The numbers that follow are not calculations or measurements: all are machine-learned estimates of what the specified method would give. Some random noise has been added.

With exchange and correlation described by ML-predicted HSE06, the neutral-interstitial binding energy for an extra B atom between lattice sites added to a dopant-vacancy complex of composition S3V in silicon is 1.5 eV.
Note on the first-neighbour pair formed by one Hf atom in place of a host Si atom and one Fe atom in an interstitial position in SiGe, ordered as zinc blende (the real alloy is random): binding energy (cost of moving the two defects far apart, all species neutral) with ML-predicted HSE06 is 0.8 eV.
What does ML-predicted HSE06 give for the defect binding energy (pair and separate parts all uncharged, positive means bound) of a defect pair in germanium with substitutional Ti next to one S atom in place of a host Ge atom? about 1.4 eV.
The ML-predicted HSE06 value of the binding energy (neutral pair relative to its separate neutral parts, positive if bound) for the Al-on-Si substitution next to the Pd interstitial in SiGe is 1.32 eV.
Estimated pair stabilization energy (energy saved by combining two neutral defects into a neutral complex) for the first-neighbour pair formed by a single Pd atom replacing Ge and Pd occupying one Ge site in SiGe (F-43m) (ML-predicted HSE06): 0.41 eV.
Based on ML-predicted HSE06, the pair dissociation energy (energy needed to split the neutral pair into isolated neutral defects) for SiGe (F-43m) containing an extra H atom between lattice sites and a single Pd interstitial as nearest neighbours is estimated at 1.32 eV.
With exchange and correlation described by ML-predicted HSE06, the cluster binding energy (isolated neutral vacancy and dopants minus the neutral cluster) for the vacancy-centred NBeV cluster in germanium is 1.89 eV.
For B occupying one Si site adjacent to substitutional vanadium in Si, the binding energy (energy released when two neutral defects form a neutral pair) at the ML-predicted HSE06 level of theory is 1.7 eV.
Question: For the 1NN complex of a single Cl interstitial with the Ge-on-Si substitution in Si (Fd-3m), what is the neutral-pair binding energy in ML-predicted HSE06? Answer: 0.3 eV.
The ML-predicted HSE06 functional places the defect-pair binding energy for Re occupying one Ge site paired with a vacant lattice site at nearest-neighbour distance in germanium (remark: all defects neutral) at 1.9 eV.
With exchange and correlation described by ML-predicted HSE06, the neutral-pair binding energy for the first-neighbour pair formed by the Ag interstitial and an extra Nb atom between lattice sites in Ge (Fd-3m) is about 1.0 eV.
Note on an interstitial Ru atom with vanadium on a host lattice site as its nearest neighbour in Ge (Fd-3m): neutral complex binding energy with ML-predicted HSE06 is 2.1 eV.
In ML-predicted HSE06, the interstitial-to-cluster binding energy associated with a cluster of two Se substituted next to a vacancy in Ge with the Mo_i defect attached (remark: all defects neutral) is about 2.1 eV.
